Machine-learning estimates for known or invented materials

Formula, Symmetry, Case, Method, Remark, Ionization potential [eV]
(100) RbVOF4 surface, P21/c, from the bulk band edges, ML-HSE06, -, 9.26
(110) HgV3O7 surface, Pnma, from the bulk band edges, ML-r2SCAN+U, -, 6.08
(011) C6H11AlCl2O surface, P-1, from the bulk band edges, ML-HSE06, -, 6.96
(01-1) C6H7N2NaO6 surface, P-1, from the bulk band edges, ML-HSE06, -, 6.91
SnVO(AsO4), P-1, "(010) surface, from the bulk band edges", ML-r2SCAN+U, -, 5.23
(110) wurtzite-stannite copper magnesium tin sulfide surface, -, from the bulk band edges, ML-r²SCAN, -, 5.06
(01-18) Y2Th2UO10 surface, R-3m, from the bulk band edges, ML-r²SCAN, -, 6.08
(010) RbInS2 surface, Immm, from the bulk band edges, ML-r2SCAN+rVV10, -, 5.65
(001) KScTiO4 surface, P4/nmm, from the bulk band edges, ML-r²SCAN, -, 4.24
(111) BaNi2Si2O7 surface, C2/c, from the bulk band edges, ML-HSE06, -, 6.80
(100) LiPrO2 surface, P21/c, from the bulk band edges, ML-r²SCAN, 4f levels left out, 4.81
Sc2Tl5Fe3O15, P42/m, "(001) surface, from the bulk band edges", ML-r²SCAN, -, 6.01
(100) calcium selenide surface, Fm-3m, from the bulk band edges, ML-HSE06, -, 5.19
YBiO2Se, Cmc21, "(100) surface, from the bulk band edges", ML-r²SCAN, -, 5.09
(10-11) RbHfAsSe surface, R3m, from the bulk band edges, ML-r2SCAN+rVV10, -, 3.46
(001) tin tungstate surface, Pnma, from the bulk band edges, ML-HSE06, -, 7.29
(100) CdSi2B2O8 surface, P-1, from the bulk band edges, ML-HSE06, -, 9.09
(110) cadmium metaborate surface, C2/c, from the bulk band edges, ML-HSE06, -, 8.06
(100) K3InF6 surface, Pn-3, from the bulk band edges, ML-r²SCAN, -, 7.12
(02-21) CaGa2As2O7 surface, R32, from the bulk band edges, ML-HSE06, -, 6.84
CrRaO4, C2/m, "(110) surface, from the bulk band edges", ML-r2SCAN+U, -, 6.40
(210) Cd2BeTe3 surface, P21/c, from the bulk band edges, ML-r2SCAN+rVV10, -, 5.46
(10-13) Be4V2O9 surface, P-3c1, from the bulk band edges, ML-r²SCAN, -, 7.78
(11-20) Cd3Nb6O11 surface, R3m, from the bulk band edges, ML-HSE06, -, 4.02
(001) RbMoF6 surface, Immm, from the bulk band edges, ML-r2SCAN+U, -, 6.66
(010) Ba2Al2O5 surface, Pbca, from the bulk band edges, ML-r²SCAN, -, 3.65
(001) Rb2AgPS4 surface, P-1, from the bulk band edges, ML-HSE06, -, 4.91
MgF2, Pbcn, "(110) surface, from the bulk band edges", ML-HSE06, -, 10.67
(110) BaW2O6 surface, P1, from the bulk band edges, ML-r2SCAN+U, -, 4.21
(010) CdC6H9N9·3H2O surface, Cc, from the bulk band edges, ML-r2SCAN+rVV10, -, 6.87
(211) NaScGeS4 surface, Pnma, from the bulk band edges, ML-HSE06, -, 6.83
(0001) lanthanum oxide surface, R-3, from the bulk band edges, ML-r²SCAN, -, 5.07